Surrogate-model predictions

Within ML-predicted r2SCAN+rVV10, orthorhombic CuTe(001) deposited on monoclinic Te2O5(10-1) (remark: this method failed a lab check: work of separation) is found to have a work of separation of 0.27 J m⁻².
Within ML-predicted r2SCAN+rVV10, cubic HoTl(111) deposited on cubic AgI(111)B (remark: this method failed a lab check: work of separation) is found to have a work of separation of 1.4 J m⁻².
Within ML-predicted r2SCAN+rVV10, Fm-3m TiC(100) on Fm-3m Pt(110) is found to have a work of separation of 3.24 J m⁻².
orthorhombic ZrSi2(010) deposited on cubic SrN2O6(100) was studied in ML-predicted r2SCAN+rVV10 (remark: this method failed a lab check: work of separation), where its work of separation equals 2.94 J m⁻².
cubic TmTl(110) deposited on orthorhombic Ru2Si(100) was studied in ML-predicted r2SCAN+rVV10, where its work of separation equals 3.65 J m⁻².
Within ML-predicted r2SCAN+rVV10, cubic LaPd3(111) deposited on hexagonal HfB2(0001) is found to have a work of separation of 3.96 J m⁻².
orthorhombic Ni2Si(001) deposited on rhombohedral LiPb(11-20) was studied in ML-predicted r2SCAN+rVV10, where its work of separation equals 2.3 J m⁻².
P6/mmm YCu5(0001) on Pm-3m NbO(100) was studied in ML-predicted r2SCAN+rVV10, where its work of separation equals 3.15 J m⁻².
Within ML-predicted r2SCAN+rVV10, Fm-3m LiI(111) on Cmc21 K2Se3(110) is found to have a work of separation of 0.36 J m⁻².
Within ML-predicted r2SCAN+rVV10, Pnma ZrPtGe(101) on Pnma Ru2Si(001) is found to have a work of separation of 3.95 J m⁻².
cubic TiRu(111) deposited on cubic LuIr2(110) was studied in ML-predicted r2SCAN+rVV10, where its work of separation equals 4.97 J m⁻².
rhombohedral BiFeO3(11-20) deposited on rhombohedral NaTmS2(10-14) was studied in ML-predicted r2SCAN+rVV10, where its work of separation equals 1.08 J m⁻².
Within ML-predicted r2SCAN+rVV10, I4/mmm HfH2(101) on I-4 ZnAl2Te4(100) (remark: this method failed a lab check: work of separation) is found to have a work of separation of 0.63 J m⁻².
tetragonal ZrSiO4(100) deposited on cubic ScNiBi(110) was studied in ML-predicted r2SCAN+rVV10, where its work of separation equals 1.75 J m⁻².
hexagonal MgB2(10-10) deposited on trigonal CaZn2P2(0001) was studied in ML-predicted r2SCAN+rVV10 (remark: this method failed a lab check: work of separation), where its work of separation equals 1.97 J m⁻².
Within ML-predicted r2SCAN+rVV10, cubic PaAs(100) deposited on cubic Nb3Au(100) is found to have a work of separation of 2.85 J m⁻².
Within ML-predicted r2SCAN+rVV10, cubic LaRh2(111) deposited on cubic ScPt3(100) is found to have a work of separation of 3.45 J m⁻².
orthorhombic CaAg(111) deposited on orthorhombic ZrO2(110) was studied in ML-predicted r2SCAN+rVV10 (remark: this method failed a lab check: work of separation), where its work of separation equals 1.9 J m⁻².
cubic SiC2N4(100) deposited on rhombohedral CuGaO2(01-12) was studied in ML-predicted r2SCAN+rVV10, where its work of separation equals 0.94 J m⁻².
Within ML-predicted r2SCAN+rVV10, cubic Ni3Si(110) deposited on hexagonal BN(0001) (remark: this method failed a lab check: work of separation) is found to have a work of separation of 1.1 J m⁻².
Pm-3m VTc(100) on Fm-3m Ag(100) was studied in ML-predicted r2SCAN+rVV10, where its work of separation equals 3.6 J m⁻².
cubic ZnTe(111)B deposited on cubic InP(111)B was studied in ML-predicted r2SCAN+rVV10, where its work of separation equals 0.84 J m⁻².
Within ML-predicted r2SCAN+rVV10, tetragonal Pd4Se(100) deposited on tetragonal Sr2ZnN2(001) (remark: this method failed a lab check: work of separation) is found to have a work of separation of 1.97 J m⁻².
Within ML-predicted r2SCAN+rVV10, cubic Pd3Sn(100) deposited on cubic Pt(100) is found to have a work of separation of 4.46 J m⁻².
orthorhombic ZrSi2(010) deposited on cubic TiRu(111) was studied in ML-predicted r2SCAN+rVV10, where its work of separation equals 5.15 J m⁻².
orthorhombic Bi2Al4O9(001) deposited on tetragonal ThOS(001) was studied in ML-predicted r2SCAN+rVV10, where its work of separation equals 0.48 J m⁻².
orthorhombic Pd3S(110) deposited on hexagonal TaB2(10-11) was studied in ML-predicted r2SCAN+rVV10, where its work of separation equals 2.58 J m⁻².
Fm-3m Cu(100) on Pm-3n V3Ge(100) was studied in ML-predicted r2SCAN+rVV10, where its work of separation equals 3.3 J m⁻².
Within ML-predicted r2SCAN+rVV10, cubic Au(111) deposited on orthorhombic TaIrTe4(001) is found to have a work of separation of 0.76 J m⁻².
TiN(001)/Si3N4(10−10) (β-silicon nitride structure) was studied in ML-predicted r2SCAN+rVV10 (remark: this method failed its lab check), where its work of separation equals 1.32 J m⁻².
hexagonal Be(0001) deposited on orthorhombic Ca2Si(100) was studied in ML-predicted r2SCAN+rVV10 (remark: this method failed a lab check: work of separation), where its work of separation equals 1.28 J m⁻².
cubic MgAl2O4(110) deposited on cubic CoAl2O4(110) was studied in ML-predicted r2SCAN+rVV10, where its work of separation equals 4.26 J m⁻².